Machine-learning estimates (not first-principles results).

Ba3MgZn8P8 (R32)
functional: ML-r2SCAN
high-frequency dielectric constant ε$_{∞}$ (r2SCAN): 10.6